Rough figures, taken from calculations and perturbed at random

* monoclinic HfO2, scandium substituting for hafnium neighboring magnesium substituting for hafnium: approximate DFT-HSE06 (remark: the host may rearrange around Mg_Hf–Sc_Hf(+2); the host may rearrange around Mg_Hf(+1); the host may rearrange around Sc_Hf(+1)) binding energy Eb for (Mg_Hf-Sc_Hf)^2+ formed from Mg_Hf^+ + Sc_Hf^+ (positive if bound) 0.68 eV
* α-Al2O3, hafnium substituting for aluminum neighboring gallium substituting for aluminum: approximate DFT-HSE06 binding energy Eb for (Ga_Al-Hf_Al)^- formed from Ga_Al^0 + Hf_Al^- (positive if bound) 1.97 eV